Estimates from a network trained on simulations for real and hypothetical materials

| crystal | symmetry | method | electron effective mass [electron masses] |
|---|---|---|---|
| AuSc2Na2Cs5Br14 | #164 | ML-r2SCAN+rVV10 | 4.7 |